Machine-learning estimates (not simulated directly).

When TlBeCrS3 in Cmcm is calculated with ML-r²SCAN, the r2SCAN-calculated ε_inf is 8.1.